Surrogate-model predictions for real and hypothetical materials.

ML-r2SCAN predicts that tetragonal ScRuSbO₆ (space group #102) has a modulus of rigidity of 99 GPa.
ML-r2SCAN+rVV10 with HSE06 band edges gives a film of CaTiO₃(001) on BAs(110) a valence band lineup (CaTiO₃ measured from BAs) of -3.87 eV.